Estimated by a model fitted to DFT

## Fm-3m RaF2(111) on R-3 CaPtF6(01-12)
surrogate r2SCAN+rVV10 results
work per unit area to separate the interface into two free surfaces: 2.13 J/m²

## β-Mo2N (101) with a tetragonal Sn (100) overlayer
surrogate r2SCAN+rVV10 results
work per unit area to separate the interface into two free surfaces: 3.24 J/m²

## D03 Fe3Al (111) with a C15 ScNi2 (100) overlayer
surrogate r2SCAN+rVV10 results
work per unit area to separate the interface into two free surfaces: 4.16 J/m²

## I41/amd YPO4(110) on P63mc AlN(10-10)
surrogate r2SCAN+rVV10 results
work per unit area to separate the interface into two free surfaces: 1.19 J/m²

## Ti-terminated CaTiO3 (010) (orthorhombic perovskite type)–Ga (010) interface
surrogate r2SCAN+rVV10 results
remark: this method failed a lab check: a work of adhesion's change between two substrates
reversible work per unit area to separate the interface into two free surfaces: 0.89 J/m²

## ZnAl2O4 (001) (spinel type)–Zr (0001) interface
surrogate r2SCAN+rVV10 results
remark: this method failed a lab check: a work of adhesion's change between two substrates
reversible work per unit area to separate the interface into two free surfaces: 2.02 J/m²

## tetragonal NbP (001) with a TiSi2 (010) [Fddd] overlayer
surrogate r2SCAN+rVV10 results
work per unit area to separate the interface into two free surfaces: 4.01 J/m²

## spinel ZnRh2O4 (110) with a tetragonal AlInAs2 (100) [zincblende (110)] overlayer
surrogate r2SCAN+rVV10 results
work per unit area to separate the interface into two free surfaces: 3.29 J/m²